# Estimates from a network trained on simulations for possibly hypothetical materials

In0.1875Al0.125Ga0.6875As0.5P0.5/In0.625Al0.375As0.8125Sb0.1875 on a (001) GaAs0.375Sb0.625 substrate
functional: ML-HSE06 with spin–orbit coupling
remark: this method failed a lab check
valence band step from In0.625Al0.375As0.8125Sb0.1875 to In0.1875Al0.125Ga0.6875As0.5P0.5: -0.10 eV

tetragonal Si16Se25 in No. 121
functional: ML-r2SCAN meta-GGA
hole effective mass mp*: 3.8 m₀